Task: estimate the ML-r2SCAN+rVV10 with HSE06 band edges result for LaGaO$_{3}$(120) (orthorhombic perovskite type) with a Pb(001) overlayer.
Answer: n-type barrier height 2.1 eV

Q: What does ML-r2SCAN+rVV10 with HSE06 band edges give for CaO(110) (rock salt type) with a CuPd(110) overlayer?
A: The n-type barrier height is 2.6 eV.

Task: estimate the ML-r2SCAN+rVV10 with HSE06 band edges result for MgWO$_{4}$(−111) (wolframite type) with a Pb(001) overlayer.
Answer: n-type barrier height 0.4 eV

Task: estimate the ML-r2SCAN+rVV10 with HSE06 band edges result for CuAu(101) on Na2O(110) (antifluorite structure).
Answer: n-type barrier height 1.2 eV

Q: What does ML-r2SCAN+rVV10 with HSE06 band edges give for Li-ended LiAlO$_{2}$(101) (γ-LiAlO2 type) with a CuAu(101) overlayer?
A: The n-type barrier height is 3.2 eV.

Task: estimate the ML-r2SCAN+rVV10 with HSE06 band edges result for SrO-ended SrTiO$_{3}$(001) (cubic perovskite type) with a RuAl(110) overlayer.
Answer: n-type barrier height 0.7 eV

Q: What does ML-r2SCAN+rVV10 with HSE06 band edges give for Zr-ended SrZrO$_{3}$(101) (orthorhombic perovskite type) with a Cr(110) overlayer?
A: The n-type barrier height is 1.5 eV.

Q: What does ML-r2SCAN+rVV10 with HSE06 band edges give for Li(110) on PbWO4(101) (scheelite structure)?
A: The n-type barrier height is 0.8 eV.

Task: estimate the ML-r2SCAN+rVV10 with HSE06 band edges result for Ir(001) on YAlO3(001) (orthorhombic perovskite structure).
Answer: n-type barrier height 4.0 eV

Q: What does ML-r2SCAN+rVV10 with HSE06 band edges give for BiOCl(001) (matlockite type) with a W(110) overlayer?
A: The n-type barrier height is -0.1 eV.

Task: estimate the ML-r2SCAN+rVV10 with HSE06 band edges result for Fe(110) on YOF(0001) (rhombohedral oxyfluoride structure).
Answer: n-type barrier height 2.7 eV

Q: What does ML-r2SCAN+rVV10 with HSE06 band edges give for AgMg(110) on ZrO2(001) (tetragonal zirconia structure)?
A: The n-type barrier height is 0.8 eV.

Task: estimate the ML-r2SCAN+rVV10 with HSE06 band edges result for K(110) on BeO(11−20) (wurtzite structure).
Answer: n-type barrier height 3.1 eV

Q: What does ML-r2SCAN+rVV10 with HSE06 band edges give for YF$_{3}$(111) (β-YF3 type) with a Ti(0001) overlayer?
A: The n-type barrier height is 3.1 eV.

Task: estimate the ML-r2SCAN+rVV10 with HSE06 band edges result for Pd(111) on TiO2(101) (anatase structure).
Answer: n-type barrier height 0.5 eV

Task: estimate the ML-r2SCAN+rVV10 with HSE06 band edges result for Co(0001) on TiO2(110) (rutile structure).
Answer: n-type barrier height 0.5 eV